amorphous Si73Sr27 oxynitride with 35% N by ML-r²SCAN with HSE06's shift (remark: a learned potential made the glass; this method failed a lab check) => predicted Tauc gap 5.1 eV
a-As₂₄Si₂₉Ag₃₈Te₉ by ML-r²SCAN with HSE06's shift (remark: a learned potential made the glass; this method failed a lab check) => predicted Tauc gap 0.7 eV